Surrogate-model predictions

[ML-HSE06] monoclinic ZrO2 (space group P21/c), first-neighbour pair formed by the F interstitial and the C interstitial: charge-conserving binding energy for C_i(+2) + F_i(-1) → C_i–F_i(+1) = 1.21 eV
[estimated HSE06] silicon, F on Si's site next to interstitial Co (remark: shallow levels aren't counted): 0/-1 level relative to the VBM = 1.13 eV
[estimated HSE06] 3C-SiC, Mg_C substitutional defect and interstitial Mn on neighbouring sites (remark: shallow levels aren't counted): transition level for +2/+1 relative to the VBM = 0.73 eV
[ML-estimated HSE06] bixbyite In2O3, As on the O sublattice as a nearest neighbour of the In vacancy: binding energy (positive if they attract) (As_O(+2) + v_In(0) → As_O–v_In(+2)) = 6.46 eV
[ML-HSE06] wurtzite AlN (space group P63mc), K on the Al sublattice paired with Li on the Al sublattice at nearest-neighbour distance: binding energy (Fermi level at mid-gap) = -0.94 eV
[estimated HSE06] h-BN (space group P63/mmc), cadmium substituting for boron paired with a nitrogen atom occupying a boron site (remark: shallow levels aren't counted): ε(+1/0) measured down from the conduction band edge = 3.99 eV
[ML-predicted HSE06] Sc2O3 (space group Ia-3), interstitial Ge, q = +4, bixbyite: migration barrier = 2.06 eV
[estimated HSE06] wurtzite ZnO (space group P63mc), P_O-V_Zn complex: fixed-charge binding energy for P_O(+1) + v_Zn(+1) → P_O–v_Zn(+2) = 5.2 eV
[estimated HSE06] zinc-blende GaP (space group F-43m), interstitial Cu next to interstitial Li (remark: shallow levels aren't counted): charge transition level (+2/0) below the conduction band minimum = 0.77 eV
[surrogate HSE06] ferroelectric orthorhombic HfO₂, defect pair of vanadium at an interstitial site and lutetium substituting for hafnium: complex binding energy (Lu(Hf)[-] + vanadiumᵢ[3-] → (Lu(Hf)-vanadiumᵢ)[4-], energy cost of separating the pair) = -0.12 eV
[estimated HSE06] rutile TiO2 (space group P42/mnm), P occupying one Ti site adjacent to the Ag-on-Ti substitution (remark: shallow levels aren't counted): transition level for +2/+1 relative to the VBM = 0.24 eV
[estimated r2SCAN] InGaAs2, Ru atom at an interstitial site [+2], ordered zinc-blende: long-range migration barrier = 0.88 eV